ML-DFT (r2SCAN) predicts that MgCa₂TeO₆ (#225) has an energy separation between the two highest valence bands of 0.004 eV.

ML-r2SCAN+rVV10 predicts that AgAlBr3Cl (P1) has an energy separation between the two highest valence bands of 0.048 eV.

ML-r2SCAN+rVV10 gives Bi₂Rb₃F₉ (#150) an energy separation between the two highest valence bands of 1.333 eV.

ML-DFT (r2SCAN) predicts that Mg₄GeSe₃O₃ (#9) has an energy separation between the two highest valence bands of 0.149 eV.

ML-r2SCAN+rVV10 gives C₇H₈N₄Se (#4) an energy separation between the two highest valence bands of 0.001 eV.

ML-DFT (r2SCAN) predicts that KY(SO4)2 (P-3) has an energy separation between the two highest valence bands of 0.001 eV.

ML-DFT (r2SCAN) predicts that LaYV2O8 (I41/a) has an energy separation between the two highest valence bands of 0.000 eV.

ML-DFT (r2SCAN) gives GeTa₂O₆ (#160) an energy separation between the two highest valence bands of 0.610 eV.

ML-DFT (r2SCAN) predicts that CaScTi2V3O14 (R-3) has an energy separation between the two highest valence bands of 0.003 eV.

ML-DFT (r2SCAN) gives AgCr₂Li₆K₃O₁₂ (#15) an energy separation between the two highest valence bands of 0.006 eV.

ML-r2SCAN+rVV10 predicts that Na₃IBr₂ (#44) has an energy separation between the two highest valence bands of 0.063 eV.

ML-DFT (r2SCAN) predicts that ClF (I41/amd) has an energy separation between the two highest valence bands of 0.006 eV.

ML-r2SCAN+rVV10 gives C₁₃H₉N₅O₅Zn (#2) an energy separation between the two highest valence bands of 0.045 eV.

ML-DFT (r2SCAN) predicts that ScSr₂LiB₄O₁₀ (#14) has an energy separation between the two highest valence bands of 0.000 eV.

ML-r2SCAN+rVV10 predicts that AgLaSrTe₃ (#11) has an energy separation between the two highest valence bands of 0.099 eV.

ML-r2SCAN+rVV10 predicts that AgBr₂Cu₅ (#1) has an energy separation between the two highest valence bands of 0.437 eV.

ML-DFT (r2SCAN) predicts that Cu₇V₇TiLi₁₆S₃₁ (#121) has an energy separation between the two highest valence bands of 0.002 eV.

ML-r2SCAN+rVV10 predicts that Bi₂MnY₆Te₁₃ (#8) has an energy separation between the two highest valence bands of 0.071 eV.

ML-DFT (r2SCAN) predicts that Ca₃RaF₈ (#221) has an energy separation between the two highest valence bands of 0.007 eV.

ML-r2SCAN+rVV10 gives OsRbCl₆ (#166) an energy separation between the two highest valence bands of 0.012 eV.

ML-DFT (r2SCAN) gives BaCaMo2O8 (I-4m2) an energy separation between the two highest valence bands of 0.005 eV.

ML-r2SCAN+rVV10 predicts that Na3La2CeS6 (C2/m) has an energy separation between the two highest valence bands of 1.582 eV.

ML-DFT (r2SCAN) predicts that Mg₂Ca₃BaAs₆O₂₁ (#15) has an energy separation between the two highest valence bands of 0.001 eV.

ML-r2SCAN+rVV10 predicts that B₅K₅N₅O (#14) has an energy separation between the two highest valence bands of 0.001 eV.

ML-r2SCAN+rVV10 predicts that C₁₄H₁₄Sc (#9) has an energy separation between the two highest valence bands of 0.002 eV.

ML-r2SCAN+rVV10 gives AlCsP₂SeS₆ (#5) an energy separation between the two highest valence bands of 0.120 eV.

ML-r2SCAN+rVV10 gives CsPb2Br5 (I4/mcm) an energy separation between the two highest valence bands of 0.002 eV.

ML-DFT (r2SCAN) gives WSb₂O₆ (#7) an energy separation between the two highest valence bands of 0.130 eV.

ML-r2SCAN+rVV10 predicts that SnNpH₂I₃Cl (#187) has an energy separation between the two highest valence bands of 0.202 eV.

ML-r2SCAN+rVV10 gives AlLaSe₃ (#40) an energy separation between the two highest valence bands of 0.111 eV.

ML-r2SCAN+rVV10 predicts that In₃ScSe₆ (#11) has an energy separation between the two highest valence bands of 0.146 eV.

ML-DFT (r2SCAN) predicts that InGaY₄S₉ (#8) has an energy separation between the two highest valence bands of 0.067 eV.